Machine-learning estimates, not calculations

I-4 Ni3P(110) on P6/mmm MgB2(10-11); ML-r2SCAN+rVV10; work of interfacial separation 2.66 J/m2